Within ML-r2SCAN with HSE06 band edges, a Cl dopant on an O site (ClO) in rhombohedral SrHfO3 (strontium hafnate) in #148 (remark: further charges may be stable) is found to have a (1+/0) defect level above the top of the valence band of 5.37 eV.
Within ML-DFT-HSE06, a Fe dopant on a Mg site (FeMg) in rock salt magnesia (remark: further charges may be stable) is found to have a (1+/0) defect level above the top of the valence band of 3.08 eV.
A missing H atom (VH) in tetragonal cesium zinc hydride Cs3ZnH5 in #140 was studied in ML-DFT-HSE06 (remark: further charges may be stable), where its (1+/0) defect level above the top of the valence band equals 2.45 eV.
A Si dopant on a B site (SiB) in orthorhombic KNa2BO3 in #59 was studied in ML-r2SCAN with HSE06 band edges (remark: further charges may be stable), where its (1+/0) defect level above the top of the valence band equals 2.33 eV.